At the ML-r2SCAN level, SnRh4Pb3F28 (Pnna) shows a bandgap calculated with spin–orbit coupling (SOC) of 0.90 eV.